Calculated results with some random noise added

Compound	Symmetry	Case	Theory	Remark	Result
monoclinic HfO<sub>2</sub>	-	barium-tungsten pair (Ba<sub>Hf</sub>–W<sub>Hf</sub>)	approximate DFT-HSE06	the host may rearrange around Ba_Hf–W_Hf(+2)	(2+/1+) double donor level above the valence band 0.49 eV
monoclinic ZrO<sub>2</sub>	P2<sub>1</sub>/c, no. 14	lanthanum-magnesium pair (La<sub>Zr</sub>–Mg<sub>Zr</sub>)	approximate DFT-HSE06	the host may rearrange around La_Zr–Mg_Zr(+1); a lower state of La_Zr–Mg_Zr(+1) may be missing; the host may rearrange around La_Zr–Mg_Zr(0)	(1+/0) donor level above the valence band 0.35 eV